Machine-learning estimates, not calculations

formula	symmetry	system	method	remark	transition level above valence band (+6/+5) [eV]
monoclinic HfO2	P21/c	first-neighbour pair formed by interstitial Cr and W occupying one Hf site	estimated HSE06	shallow levels aren't counted	0.73